Neural-network predictions for possibly hypothetical materials

| Formula | Theory | Remark | Result |
|---|---|---|---|
| β-Al1.5In0.5O3/β-Al0.75Ga1.25O3 on β-Al0.5In0.5GaO3(010) | an ML model of a dielectric-dependent hybrid + SOC | this method failed a lab check | VBO (β-Al1.5In0.5O3 − β-Al0.75Ga1.25O3) -0.30 eV |
| SrZrO3/KTaO3 heterojunction, coherently strained to (001)-oriented K0.5Ag0.5Ta0.75Sb0.25O3 | an ML model of a dielectric-dependent hybrid + SOC | this method failed a lab check | VBO (SrZrO3 − KTaO3) -0.23 eV |
| LaYO3/Ba0.5Sr0.5ZrO3 on PrScO3(001) | an ML model of a dielectric-dependent hybrid + SOC | this method failed a lab check | VBO (LaYO3 − Ba0.5Sr0.5ZrO3) 0.43 eV |
| LaScO3/KNb0.5Sb0.5O3 heterojunction, coherently strained to (001)-oriented LaGaO3 | an ML model of a dielectric-dependent hybrid + SOC | this method failed a lab check | VBO (LaScO3 − KNb0.5Sb0.5O3) 0.54 eV |
| AgTaO3/CaHf0.5Ti0.5O3 heterojunction, coherently strained to (001)-oriented Ba0.5Sr0.5TiO3 | an ML model of a dielectric-dependent hybrid + SOC | this method failed a lab check | VBO (AgTaO3 − CaHf0.5Ti0.5O3) 0.82 eV |
| BaTi0.5Ge0.5O3/La0.5Y0.5Ga0.5Sc0.5O3 on SrTiO3(001) | an ML model of a dielectric-dependent hybrid + SOC | this method failed a lab check | VBO (BaTi0.5Ge0.5O3 − La0.5Y0.5Ga0.5Sc0.5O3) 0.13 eV |
| Sr0.5Pb0.5Zr0.25Hf0.75O3/SrHfO3 heterojunction, coherently strained to (001)-oriented LaInO3 | an ML model of a dielectric-dependent hybrid + SOC | this method failed a lab check | VBO (Sr0.5Pb0.5Zr0.25Hf0.75O3 − SrHfO3) 1.18 eV |
| β-Al0.75In0.25GaO3/β-(Al0.25Ga0.75)2O3 heterojunction, coherently strained to (−201)-oriented β-Al0.25Ga1.75O3 | an ML model of a dielectric-dependent hybrid + SOC | this method failed a lab check | VBO (β-Al0.75In0.25GaO3 − β-Al0.5Ga1.5O3) 0.10 eV |
| KTa0.5Sb0.5O3/Ca0.5Pb0.5Hf0.5Ti0.5O3 heterojunction, coherently strained to (001)-oriented PrScO3 | an ML model of a dielectric-dependent hybrid + SOC | this method failed a lab check | VBO (KTa0.5Sb0.5O3 − Ca0.5Pb0.5Hf0.5Ti0.5O3) -1.48 eV |
| SrHf0.5Ti0.5O3/LaScO3 heterojunction, coherently strained to (001)-oriented AgNbO3 | an ML model of a dielectric-dependent hybrid + SOC | this method failed a lab check | VBO (SrHf0.5Ti0.5O3 − LaScO3) -0.23 eV |
| CaZr0.5Ge0.5O3/BaSnO3 heterojunction, coherently strained to (001)-oriented KTaO3 | an ML model of a dielectric-dependent hybrid + SOC | this method failed a lab check | VBO (CaZr0.5Ge0.5O3 − BaSnO3) 0.19 eV |
| β-AlGaO3/β-Al0.75In0.25GaO3 on β-Al0.25In0.25Ga1.5O3(−201) | an ML model of a dielectric-dependent hybrid + SOC | this method failed a lab check | VBO (β-AlGaO3 − β-Al0.75In0.25GaO3) -0.19 eV |
| BiGaO3/Ba0.5Ca0.5SnO3 heterojunction, coherently strained to (001)-oriented LaGaO3 | an ML model of a dielectric-dependent hybrid + SOC | this method failed a lab check | VBO (BiGaO3 − Ba0.5Ca0.5SnO3) 1.66 eV |
| SrSnO3/SrTiO3 heterojunction, coherently strained to (001)-oriented Ba0.5Pb0.5TiO3 | an ML model of a dielectric-dependent hybrid + SOC | this method failed a lab check | VBO (SrSnO3 − SrTiO3) -1.03 eV |
| Ba0.5Pb0.5TiO3/K0.5Na0.5SbO3 heterojunction, coherently strained to (001)-oriented SrTiO3 | an ML model of a dielectric-dependent hybrid + SOC | this method failed a lab check | VBO (Ba0.5Pb0.5TiO3 − K0.5Na0.5SbO3) 1.68 eV |
| β-Al0.75In0.25LuO3/β-AlIn0.25Ga0.75O3 heterojunction, coherently strained to (001)-oriented β-Ga2O3 | an ML model of a dielectric-dependent hybrid + SOC | this method failed a lab check | VBO (β-Al0.75In0.25LuO3 − β-AlIn0.25Ga0.75O3) 0.42 eV |
| SrHfO3/SrZr0.25Sn0.75O3 heterojunction, coherently strained to (001)-oriented PbHfO3 | an ML model of a dielectric-dependent hybrid + SOC | this method failed a lab check | VBO (SrHfO3 − SrZr0.25Sn0.75O3) 0.08 eV |
| BaTiO3/Ba0.5Sr0.5HfO3 heterojunction, coherently strained to (001)-oriented Sr0.5Pb0.5SnO3 | an ML model of a dielectric-dependent hybrid + SOC | this method failed a lab check | VBO (BaTiO3 − Ba0.5Sr0.5HfO3) 0.83 eV |
| La0.5Y0.5Al0.25Sc0.75O3/LaScO3 heterojunction, coherently strained to (001)-oriented GdScO3 | an ML model of a dielectric-dependent hybrid + SOC | this method failed a lab check | VBO (La0.5Y0.5Al0.25Sc0.75O3 − LaScO3) -0.02 eV |
| β-Ga2O3/β-Al0.25In0.5Ga1.25O3 heterojunction, coherently strained to (010)-oriented β-Al0.25In0.5Ga1.25O3 | an ML model of a dielectric-dependent hybrid + SOC | this method failed a lab check | VBO (β-Ga2O3 − β-Al0.25In0.5Ga1.25O3) -0.06 eV |
| NaSbO3/YScO3 heterojunction, coherently strained to (001)-oriented LaScO3 | an ML model of a dielectric-dependent hybrid + SOC | this method failed a lab check | VBO (NaSbO3 − YScO3) -0.53 eV |
| NaTaO3/Sr0.5Ca0.5Sn0.75Ge0.25O3 heterojunction, coherently strained to (001)-oriented SrTiO3 | an ML model of a dielectric-dependent hybrid + SOC | this method failed a lab check | VBO (NaTaO3 − Sr0.5Ca0.5Sn0.75Ge0.25O3) 0.21 eV |
| SrHfO3/K0.5Na0.5TaO3 heterojunction, coherently strained to (001)-oriented SrSnO3 | an ML model of a dielectric-dependent hybrid + SOC | this method failed a lab check | VBO (SrHfO3 − K0.5Na0.5TaO3) -0.39 eV |
| β-Al0.75In0.5Ga0.75O3/β-(Al0.75In0.25)2O3 heterojunction, coherently strained to (010)-oriented β-Al2O3 | an ML model of a dielectric-dependent hybrid + SOC | this method failed a lab check | VBO (β-Al0.75In0.5Ga0.75O3 − β-Al1.5In0.5O3) 0.35 eV |
| SrHfO3/BaSnO3 heterojunction, coherently strained to (001)-oriented PbSnO3 | an ML model of a dielectric-dependent hybrid + SOC | this method failed a lab check | VBO (SrHfO3 − BaSnO3) 0.09 eV |
| β-Al0.5In0.5GaO3/β-Al0.25In0.25Ga1.5O3 on β-Al0.75Ga1.25O3(001) | an ML model of a dielectric-dependent hybrid + SOC | this method failed a lab check | VBO (β-Al0.5In0.5GaO3 − β-Al0.25In0.25Ga1.5O3) 0.24 eV |
| NaSbO3/La0.5Bi0.5Al0.25Lu0.75O3 heterojunction, coherently strained to (001)-oriented LaGaO3 | an ML model of a dielectric-dependent hybrid + SOC | this method failed a lab check | VBO (NaSbO3 − La0.5Bi0.5Al0.25Lu0.75O3) -1.90 eV |
| KNbO3/KTa0.5Sb0.5O3 on Sr0.5Ca0.5Zr0.25Ti0.75O3(001) | an ML model of a dielectric-dependent hybrid + SOC | this method failed a lab check | VBO (KNbO3 − KTa0.5Sb0.5O3) 0.61 eV |
| YLuO3/Ba0.5Pb0.5TiO3 heterojunction, coherently strained to (001)-oriented SrTiO3 | an ML model of a dielectric-dependent hybrid + SOC | this method failed a lab check | VBO (YLuO3 − Ba0.5Pb0.5TiO3) -0.50 eV |
| SrZrO3/K0.5Ag0.5Ta0.75Sb0.25O3 on BiSc0.75In0.25O3(001) | an ML model of a dielectric-dependent hybrid + SOC | this method failed a lab check | VBO (SrZrO3 − K0.5Ag0.5Ta0.75Sb0.25O3) -0.45 eV |
| β-Al0.75In0.25GaO3/β-Al0.5In0.5GaO3 heterojunction, coherently strained to (001)-oriented β-Ga2O3 | an ML model of a dielectric-dependent hybrid + SOC | this method failed a lab check | VBO (β-Al0.75In0.25GaO3 − β-Al0.5In0.5GaO3) -0.26 eV |
| β-Al0.5In0.25Ga1.25O3/β-(Al0.75In0.25)2O3 heterojunction, coherently strained to (−201)-oriented β-Al0.75In0.25GaO3 | an ML model of a dielectric-dependent hybrid + SOC | this method failed a lab check | VBO (β-Al0.5In0.25Ga1.25O3 − β-Al1.5In0.5O3) 0.21 eV |